NaGa(SeO₃)₂ (Pnma), at 300 kelvin
functional: ML-DFT (r2SCAN)
isotopically pure lattice thermal conductivity: 2.52 W m-1 K-1

cadmium selenate (Cmcm), at 300 kelvin
functional: ML-r2SCAN+U
isotopically pure lattice thermal conductivity: 2.44 W m-1 K-1

BaSrZnTe₃ (Pnma), temperature: 300
functional: ML-r2SCAN+rVV10
average lattice thermal conductivity κ_L at 300 K without isotope scattering (Boltzmann transport equation, r2SCAN): 0.99 W m-1 K-1

La3Al3Co4O15 (C2/c), at 300 K
functional: ML-DFT (r2SCAN)
isotopically pure lattice thermal conductivity: 4.7 W m-1 K-1

Cs₅GeBi₂P (Pnma), temperature: 300
functional: ML-r2SCAN+rVV10
average lattice thermal conductivity κ_L at 300 K without isotope scattering (Boltzmann transport equation, r2SCAN): 0.255 W m-1 K-1

SrRuH₈ (I4̄m2), temperature: 300
functional: ML-DFT (r2SCAN)
average lattice thermal conductivity κ_L at 300 K without isotope scattering (Boltzmann transport equation, r2SCAN): 3.14 W m-1 K-1

In₄GeSb₂Te (I4̄2m)
functional: ML-DFT (r2SCAN)
average lattice thermal conductivity κ_L at 300 K without isotope scattering (Boltzmann transport equation, r2SCAN): 6.5 W m-1 K-1

MgV₃O₇ (Pnma), at 300 kelvin
functional: ML-DFT (r2SCAN)
isotopically pure lattice thermal conductivity: 3.07 W m-1 K-1

Sr₃Cu₂₆NiO₁₈ (P1), at 300 kelvin
functional: ML-r2SCAN+U
isotopically pure lattice thermal conductivity: 1.09 W m-1 K-1

RbB4CN3 (Cmcm), at 300 K
functional: ML-DFT (r2SCAN)
isotopically pure lattice thermal conductivity: 33 W m-1 K-1

Ni₂GaSeS₂ (P1), at 300 kelvin
functional: ML-DFT (r2SCAN)
isotopically pure lattice thermal conductivity: 5.5 W m-1 K-1

Cs₂SiS₃ (C2/m)
functional: ML-DFT (r2SCAN)
average lattice thermal conductivity κ_L at 300 K without isotope scattering (Boltzmann transport equation, r2SCAN): 0.54 W m-1 K-1

Ac2SnAt2 (R-3m)
functional: ML-r2SCAN+rVV10
average lattice thermal conductivity κ_L at 300 K without isotope scattering (Boltzmann transport equation, r2SCAN): 2.33 W m-1 K-1

ZnAl₂As₂Te (Cc)
functional: ML-DFT (r2SCAN)
average lattice thermal conductivity κ_L at 300 K without isotope scattering (Boltzmann transport equation, r2SCAN): 17.1 W m-1 K-1

YScAl₂O₆ (Pmc2₁), at 300 kelvin
functional: ML-DFT (r2SCAN)
isotopically pure lattice thermal conductivity: 7.7 W m-1 K-1

La3TbO6 (R-3), temperature: 300
functional: ML-DFT (r2SCAN)
average lattice thermal conductivity κ_L at 300 K without isotope scattering (Boltzmann transport equation, r2SCAN): 7.0 W m-1 K-1

KRuPdO3 (C2/m), at 300 K
functional: ML-DFT (r2SCAN)
isotopically pure lattice thermal conductivity: 8.1 W m-1 K-1

Li₂CdTe₂ (R3m), at 300 kelvin
functional: ML-r2SCAN+rVV10
isotopically pure lattice thermal conductivity: 4.0 W m-1 K-1

TlYS2 (P-3m1)
functional: ML-DFT (r2SCAN)
average lattice thermal conductivity κ_L at 300 K without isotope scattering (Boltzmann transport equation, r2SCAN): 1.72 W m-1 K-1

Cu₂CdSnSeS₃ (Cm)
functional: ML-DFT (r2SCAN)
average lattice thermal conductivity κ_L at 300 K without isotope scattering (Boltzmann transport equation, r2SCAN): 5.3 W m-1 K-1

Ni₃PtO₂(BO₃)₂ (C2/m), at 300 kelvin
functional: ML-r2SCAN+U
isotopically pure lattice thermal conductivity: 23.7 W m-1 K-1

SiWS₄ (Pnna)
functional: ML-DFT (r2SCAN)
average lattice thermal conductivity κ_L at 300 K without isotope scattering (Boltzmann transport equation, r2SCAN): 19.9 W m-1 K-1

Cu2BeGeS4 (I-42m)
functional: ML-DFT (r2SCAN)
average lattice thermal conductivity κ_L at 300 K without isotope scattering (Boltzmann transport equation, r2SCAN): 9.6 W m-1 K-1

barium diselenide (P2₁/c)
functional: ML-DFT (r2SCAN)
average lattice thermal conductivity κ_L at 300 K without isotope scattering (Boltzmann transport equation, r2SCAN): 1.26 W m-1 K-1

LiSm₂YTe₅ (P2/c), at 300 kelvin
functional: ML-DFT (r2SCAN)
isotopically pure lattice thermal conductivity: 1.45 W m-1 K-1

Cs2Zn3S4 (Ibam)
functional: ML-DFT (r2SCAN)
average lattice thermal conductivity κ_L at 300 K without isotope scattering (Boltzmann transport equation, r2SCAN): 1.59 W m-1 K-1

Ag2HgSiSe2S2 (C2)
functional: ML-DFT (r2SCAN)
average lattice thermal conductivity κ_L at 300 K without isotope scattering (Boltzmann transport equation, r2SCAN): 0.33 W m-1 K-1

Na₄ZrMo₄O₁₆ (I4₁/a), at 300 kelvin
functional: ML-DFT (r2SCAN)
isotopically pure lattice thermal conductivity: 1.13 W m-1 K-1

SmInO3 (R3c), temperature: 300
functional: ML-DFT (r2SCAN)
average lattice thermal conductivity κ_L at 300 K without isotope scattering (Boltzmann transport equation, r2SCAN): 7.9 W m-1 K-1

CoMoTeO6 (P21212), at 300 K
functional: ML-DFT (r2SCAN)
isotopically pure lattice thermal conductivity: 2.34 W m-1 K-1

RaSrMgSbP (Cmc2₁), at 300 kelvin
functional: ML-r2SCAN+rVV10
isotopically pure lattice thermal conductivity: 2.18 W m-1 K-1

CoMnSe₂ (P4̄m2), temperature: 300
functional: ML-r2SCAN+rVV10
average lattice thermal conductivity κ_L at 300 K without isotope scattering (Boltzmann transport equation, r2SCAN): 7.2 W m-1 K-1